Properties predicted by machine learning for real and hypothetical materials (not first-principles results)

Compound & Space group & Method & Formation enthalpy [eV atom⁻¹] \\
\hline
orthorhombic CoIr$_3$W$_4$ & Pmm2, orthorhombic & ML-r2SCAN & -0.2 \\
K2Ga2GeSe3S3 & P63/m & ML-HSE06 & -0.9 \\
orthorhombic GeLi$_2$SSe$_2$ & Cmc2$_1$, orthorhombic & ML-r2SCAN & -0.9 \\
rhombohedral Au$_3$GeNi$_3$ & R$\bar{3}$m, rhombohedral & ML-r2SCAN & 0.0 \\
orthorhombic Ir$_2$S$_2$Sc$_7$ & Imm2, orthorhombic & ML-r2SCAN & -1.2 \\
monoclinic CrRhSe$_4$ & C2/m, monoclinic & ML-r2SCAN+rVV10 & -0.5 \\
Mg2Cu3InAl4 & P-4m2 & ML-r2SCAN & -0.1 \\
triclinic ordered Rb$_2$Sn$_{0.5}$Ge$_{0.5}$Se$_3$ & P1, triclinic & ML-r2SCAN+rVV10 & -1.0 \\
monoclinic CsS$_2$Sb & C2/c, monoclinic & ML-r2SCAN+rVV10 & -0.9 \\
ZrSn7Pd2O20 & Pmn21 & ML-r2SCAN & -1.8 \\
orthorhombic Fe$_2$Rh$_{13}$Sc$_3$Zn$_{11}$ & Cmmm, orthorhombic & ML-r2SCAN & -0.6 \\
Ni6Sc2Se9 & P-31m & ML-r2SCAN+U & -0.8 \\